# Output of a DFT surrogate for possibly hypothetical materials (not simulated directly)

With ML-r2SCAN+rVV10, we obtain for P63/mmc GaS(0001) on P42/mnm SnO2(100) (remark: this method failed a lab check) a work of separation of 0.26 J/m².

Calculations on P6/mmm LaCu2(0001) on P63/mmc MoSe2(0001) with ML-r2SCAN+rVV10 (remark: this method failed a lab check) yield a work of separation of 1.15 J/m².

Calculations on I-42d MgSiAs2(001) on Pm-3m UO3(100) with ML-r2SCAN+rVV10 (remark: this method failed a lab check) yield a work of separation of 1.49 J/m².

Calculations on I41/amd Sn(101) on Pnma SrTa2O6(100) with ML-r2SCAN+rVV10 (remark: this method failed a lab check) yield a work of separation of 0.54 J/m².

With ML-r2SCAN+rVV10, we obtain for the NdNbO4(22-1)/MoO3(100) interface, lattice match 2 (remark: this method failed a lab check) a work of separation of 0.51 J/m².

Calculations on the CaZn2P2(0001)/CuAu3(100) interface with ML-r2SCAN+rVV10 (remark: this method failed a lab check) yield a work of separation of 1.80 J/m².

With ML-r2SCAN+rVV10, we obtain for the hexagonal La(0001)/Ag2BaGeS4(001) interface (remark: this method failed a lab check) a work of separation of 2.28 J/m².

Calculations on Fm-3m NaCl(110) on F-43m AlP(110), fit 3 with ML-r2SCAN+rVV10 (remark: this method failed a lab check) yield a work of separation of 0.80 J/m².

With ML-r2SCAN+rVV10, we obtain for Pm-3m TbMg(100) on I-4 ZnGa2S4(100) (remark: this method failed a lab check) a work of separation of 3.04 J/m².

Calculations on the Ti3AlC2(0001)/InN(0001)A interface with ML-r2SCAN+rVV10 (remark: this method failed a lab check) yield a work of separation of 4.62 J/m².

With ML-r2SCAN+rVV10, we obtain for the HfTe2(0001)/SrSnO3(010) interface, lattice match 2 (remark: this method failed a lab check) a work of separation of 0.44 J/m².

With ML-r2SCAN+rVV10, we obtain for the LiI(110)/CsF(110) interface, lattice match 3 (remark: this method failed a lab check) a work of separation of 0.50 J/m².

With ML-r2SCAN+rVV10, we obtain for Fm-3m K2O(111) on Fm-3m Cs2ZrCl6(110) (remark: this method failed a lab check) a work of separation of 0.18 J/m².

With ML-r2SCAN+rVV10, we obtain for the ScS(100)/SrF2(111) interface (remark: this method failed a lab check) a work of separation of 0.55 J/m².

With ML-r2SCAN+rVV10, we obtain for the YZn(110)/Sr2SnS4(100) interface, lattice match 2 (remark: this method failed a lab check) a work of separation of 1.92 J/m².

Calculations on the Rh(110)/Ti2O3(0001) interface with ML-r2SCAN+rVV10 (remark: this method failed a lab check) yield a work of separation of 3.33 J/m².

With ML-r2SCAN+rVV10, we obtain for I4/mmm In(101) on Fd-3m MgIn2S4(100) (remark: this method failed a lab check) a work of separation of 0.72 J/m².

With ML-r2SCAN+rVV10, we obtain for Pm-3m YPd3(110) on I4/mmm Sr2TiO4(001) (remark: this method failed a lab check) a work of separation of 1.62 J/m².

Calculations on the RuAl2(001)/TiSi2(001) [Fddd] interface with ML-r2SCAN+rVV10 (remark: this method failed a lab check) yield a work of separation of 3.66 J/m².

Calculations on the CaCd2Sb2(0001)/Si(110) interface, lattice match 3 with ML-r2SCAN+rVV10 (remark: this method failed a lab check) yield a work of separation of 1.24 J/m².

Calculations on the SrSn(010)/TiS3(001) interface, lattice match 2 with ML-r2SCAN+rVV10 (remark: this method failed a lab check) yield a work of separation of 1.13 J/m².

With ML-r2SCAN+rVV10, we obtain for the TbMg(100)/trigonal GeO2(10-11) interface (remark: this method failed a lab check) a work of separation of 4.40 J/m².

With ML-r2SCAN+rVV10, we obtain for Pm-3m ErMg(110) on R-3c LaAlO3(10-14) (remark: this method failed a lab check) a work of separation of 2.24 J/m².

Calculations on the Ag3Sn(001)/CuAlSe2(110) interface with ML-r2SCAN+rVV10 (remark: this method failed a lab check) yield a work of separation of 0.66 J/m².